README: all listed values are machine-learned estimates of what the stated method would give and should not be cited as calculations or measurements. Some random noise has been added.

In the case of an extra Zr atom between lattice sites as a nearest neighbour of interstitial Na in silicon (remark: all defects neutral), the defect-defect binding energy from ML-estimated HSE06 is about 1.27 eV.
For the Pt(001)/X1 oxyorthosilicate-type La2SiO5(100) stack with a sheet density of 6.7e14 O atoms per cm² between the layers (remark: this method failed a lab check: a work of adhesion's change between two substrates), the ML-estimated r2SCAN+rVV10 relaxed film-substrate work of separation is 1.30 J/m2.
The ML-estimated HSE06 number for the pair binding energy of Cd substituting for Si next to substitutional Ag on the Si site in SiGe (remark: all defects neutral) is 0.58 eV.
The segregation energy (best interface site versus semiconductor bulk, negative values favour pile-up) obtained with ML-estimated r2SCAN for B on a host lattice site where YGa (relaxed from COD 2310244) meets Si(111) (remark: an idealized interface) is -0.40 eV.
For reference, the ML-estimated HSE06 pair binding strength (energy by which the neutral pair lies below its separate neutral constituents) for N substituting for O and an extra Nb atom between lattice sites in adjacent positions in the ZnO (P63mc) lattice is 2.91 eV.
